Surrogate-model predictions

Formula & Method & Remark & Interface separation energy [J/m2] \\
\hline
YB$_{12}$ (110) (Fm-3m)/AgInTe$_{2}$ (110) (I-42d) & ML-estimated r2SCAN+rVV10 & this method failed a lab check: work of separation & 1.4 \\
MgAu (111) (Pm-3m)/Na$_{2}$Se (111) (Fm-3m) & ML-estimated r2SCAN+rVV10 & this method failed a lab check: work of separation & 0.9 \\
TiAl (110) (P4/mmm)/W (100) (Im-3m) & ML-estimated r2SCAN+rVV10 & - & 4.7 \\
HfO$_{2}$ (111) (Fm-3m)/Ge$_{4}$As$_{2}$Te$_{7}$ (0001) (R-3m) & ML-estimated r2SCAN+rVV10 & - & 0.3 \\